Calculated results with some random noise added

Calculations on a defect pair of a substitutional Al impurity at the Zr site and an O vacancy defect in HfZrO4 in Pc (alloy in an ordered configuration) with approximate hybrid DFT (HSE06) yield a donor level (0/+) above Ev of 4.54 eV. Calculations on a substitutional Hf impurity at the Al site in theta-Al2O3 with approximate hybrid DFT (HSE06) yield an acceptor level (-/0) above Ev of 5.57 eV. Calculations on an interstitial H atom in cubic Y2O3 in Ia-3 with approximate hybrid DFT (HSE06) yield a transition level (-/+) above Ev of 4.15 eV. With approximate hybrid DFT (HSE06), we obtain for a defect pair of a substitutional Al impurity at the Si site and an interstitial Li atom in alpha-quartz SiO2 a donor level (0/+) above Ev of 0.5 eV. Calculations on a defect pair of substitutional Au and substitutional B in Si with approximate hybrid DFT (HSE06) yield an acceptor level (-/0) above Ev of 0.01 eV. Calculations on a defect pair of a substitutional C impurity at the O site and a substitutional Ta impurity at the Hf site in monoclinic HfO2 in P2_1/c with approximate hybrid DFT (HSE06) yield a transition level (-/2+) above Ev of 2.34 eV. Calculations on a defect pair of a substitutional La impurity at the Zr site and a substitutional La impurity at the Zr site in monoclinic ZrO2 with approximate hybrid DFT (HSE06) (remark: the host may rearrange around La_Zr–La_Zr(+2); the host may rearrange around La_Zr–La_Zr(0)) yield a transition level (0/2+) above Ev of 0.82 eV. With approximate hybrid DFT (HSE06), we obtain for a defect pair of a substitutional Ca impurity at the Al site and a N vacancy defect in AlN a double acceptor level (2-/-) above Ev of 5.61 eV. Calculations on S on O's site in β-Ga2O3 in C2/m with approximate hybrid DFT (HSE06) (remark: S_O(+4) may not be converged; the host may rearrange around S_O(+4)) yield a transition level (2+/4+) above Ev of 1.28 eV. With approximate hybrid DFT (HSE06), we obtain for Se on S's site next to a vacancy of S in 2H-MoS2 in P63/mmc (remark: Se_S–v_S(-1) has its parts in two layers) an acceptor level (-/0) above Ev of 0.8 eV. Calculations on a defect pair of an interstitial O atom and an interstitial O atom in 4H-SiC in P6_3mc with approximate hybrid DFT (HSE06) (remark: O_i–O_i(+2) can rearrange into a lower defect) yield a transition level (0/2+) above Ev of -0.36 eV. Calculations on a defect pair of a substitutional P impurity at the Si site and a substitutional Y impurity at the Zr site in zircon (ZrSiO4) with approximate hybrid DFT (HSE06) yield a donor level (0/+) above Ev of -0.47 eV.